Surrogate-model predictions

crystal	method	remark	work of separation [J/m²]
NbSe₃ (001) on top of LaSn₃ (100)	estimated r²SCAN+rVV10	-	1.45
Fe (110) on top of GaAs (110)	estimated r²SCAN+rVV10	this method failed a lab check: work of separation	2.27
Y (0001) on a WO₃ (001) substrate	estimated r²SCAN+rVV10	this method failed a lab check: a work of adhesion's change between two substrates	3.85
RuO₂ (100) on top of CsS (011)	estimated r²SCAN+rVV10	this method failed a lab check: work of separation	0.62
Ir(111) on TiO2-ended BaTiO3(001) (cubic perovskite structure)	estimated r²SCAN+rVV10	this method failed a lab check: a work of adhesion's change between two substrates	1.71
K₂Pt (111) on top of TiO₂ (101) (P4₂/mnm)	estimated r²SCAN+rVV10	-	0.58
Ti₂GaN (0001) on top of LaPd₃ (100)	estimated r²SCAN+rVV10	-	4.71
I-42m Cu2CdSnTe4(101) on R-3m RbTmO2(10-14)	estimated r²SCAN+rVV10	-	0.55
TiB (001) on top of Li (100)	estimated r²SCAN+rVV10	-	2.47
Nb (110) on a LaGaO₃ (100) substrate	estimated r²SCAN+rVV10	this method failed a lab check: a work of adhesion's change between two substrates	2.63
PbI₂ (0001) on top of Ge (110)	estimated r²SCAN+rVV10	-	0.26
Zr (0001) on top of FeAl₆ (111)	estimated r²SCAN+rVV10	-	3.34